Estimates for ideal, clean interfaces

- Fm-3m HfB12(111) on R-3 ZnGeO3(0001): estimated r2SCAN+rVV10 (remark: this method failed a lab check: work of separation) work of separation (WoS) 1.1 J/m²
- CuAu3(100)/Ti5Te4(110) interface: estimated r2SCAN+rVV10 work of separation (WoS) 1.4 J/m²